Estimated by a model fitted to DFT

compound, symmetry, case, functional, result
SiO2, P3221, "interstitial hafnium diffusion, α-quartz, charge +1", ML-r2SCAN, activation energy for migration 1.13 eV
ZnTe (zinc telluride), -, "vanadium hopping between interstitial positions, charge state +1", ML-predicted r²SCAN, migration barrier 0.9 eV